Estimates for ideal, clean interfaces

Within ML-predicted r²SCAN+rVV10, VP(10-10) (P63/mmc) on top of NaCl(100) (Fm-3m) (remark: this method failed a lab check: work of separation) is found to have a work per unit area to separate the interface into two free surfaces of 0.21 J/m2. Within ML-predicted r²SCAN+rVV10, CaZn2P2(10-11) (P-3m1) on top of NaCl(100) (Fm-3m) is found to have a work per unit area to separate the interface into two free surfaces of 0.49 J/m2. Within ML-predicted r²SCAN+rVV10, SrNbO3(010) (Pnma) on top of SrZrO3(010) (Pnma) (remark: this method failed a lab check: work of separation) is found to have a work per unit area to separate the interface into two free surfaces of 2.85 J/m2. Within ML-predicted r²SCAN+rVV10, Co2AlSi2(11-20) (P-3m1) on top of SrTiO3(110) (Pm-3m) (remark: this method failed a lab check: work of separation) is found to have a work per unit area to separate the interface into two free surfaces of 1.33 J/m2. Co(0001) (P63/mmc) on top of TiRu(100) (Pm-3m) was studied in ML-predicted r²SCAN+rVV10, where its work per unit area to separate the interface into two free surfaces equals 4.76 J/m2. Pt2Si(101) (I4/mmm) on top of Ru2Si(001) (Pnma) was studied in ML-predicted r²SCAN+rVV10, where its work per unit area to separate the interface into two free surfaces equals 3.01 J/m2. Within ML-predicted r²SCAN+rVV10, ScAl3(110) (Pm-3m) on top of Ti2N(111) (P42/mnm) is found to have a work per unit area to separate the interface into two free surfaces of 2.78 J/m2. Ag2F(01-11) (P-3m1) on top of BP(110) (F-43m) was studied in ML-predicted r²SCAN+rVV10 (remark: this method failed a lab check: work of separation), where its work per unit area to separate the interface into two free surfaces equals 1.66 J/m2. ZrTe(10-10) (P-6m2) on top of LaZn5(0001) (P6/mmm) was studied in ML-predicted r²SCAN+rVV10, where its work per unit area to separate the interface into two free surfaces equals 1 J/m2. Within ML-predicted r²SCAN+rVV10, PtSn(10-10) (P63/mmc) on top of Cr2AlC(10-10) (P63/mmc) is found to have a work per unit area to separate the interface into two free surfaces of 1.65 J/m2. Hf3Te2(001) (I4/mmm) on top of SrS(100) (Fm-3m) was studied in ML-predicted r²SCAN+rVV10 (remark: this method failed a lab check: work of separation), where its work per unit area to separate the interface into two free surfaces equals 0.32 J/m2. Within ML-predicted r²SCAN+rVV10, Y2BiO2(103) (I4/mmm) on top of ZrSiS(001) (P4/nmm) is found to have a work per unit area to separate the interface into two free surfaces of 0.76 J/m2. Within ML-predicted r²SCAN+rVV10, BaGeF6(11-20) (R-3m) on top of Zr3GeO8(101) (I-42m) is found to have a work per unit area to separate the interface into two free surfaces of 0.91 J/m2. P63/mmc Co(10-11) on P6322 Ni3N(11-21) was studied in ML-predicted r²SCAN+rVV10, where its work per unit area to separate the interface into two free surfaces equals 3.75 J/m2. IrO2(101) (P42/mnm) on top of Ti(10-11) (P63/mmc) was studied in ML-predicted r²SCAN+rVV10, where its work per unit area to separate the interface into two free surfaces equals 6.87 J/m2. FeNi(101) (P4/mmm) on top of Cu(100) (Fm-3m) was studied in ML-predicted r²SCAN+rVV10, where its work per unit area to separate the interface into two free surfaces equals 3.62 J/m2. PtIn2(111) (Fm-3m) on top of ZrGe(001) (Pnma) was studied in ML-predicted r²SCAN+rVV10, where its work per unit area to separate the interface into two free surfaces equals 1.69 J/m2. Pm-3m SmRh(111) on P63/mmc Ti(10-10) was studied in ML-predicted r²SCAN+rVV10, where its work per unit area to separate the interface into two free surfaces equals 4.18 J/m2. Within ML-predicted r²SCAN+rVV10, NbAs2(20-1) (C2/m) on top of AlB2(10-12) (P6/mmm) is found to have a work per unit area to separate the interface into two free surfaces of 2.01 J/m2. Within ML-predicted r²SCAN+rVV10, P63/mcm Ti5Si3(10-10) on Fm-3m CaS(100) (remark: this method failed a lab check: work of separation) is found to have a work per unit area to separate the interface into two free surfaces of 1.53 J/m2. Within ML-predicted r²SCAN+rVV10, I41/amd YSi2(001) on I4/mmm PbF4(001) (remark: this method failed a lab check: work of separation) is found to have a work per unit area to separate the interface into two free surfaces of 4.55 J/m2. Within ML-predicted r²SCAN+rVV10, Pm-3m YbPd(110) on Pnma BaBr2(100) (remark: this method failed a lab check: work of separation) is found to have a work per unit area to separate the interface into two free surfaces of 0.72 J/m2. P63/mmc Ru(0001) on Pm-3m LaPd3(111) was studied in ML-predicted r²SCAN+rVV10, where its work per unit area to separate the interface into two free surfaces equals 3.33 J/m2. Pm-3m TmAu(110) on P4/mbm RbAlF4(001) was studied in ML-predicted r²SCAN+rVV10 (remark: this method failed a lab check: work of separation), where its work per unit area to separate the interface into two free surfaces equals 0.3 J/m2.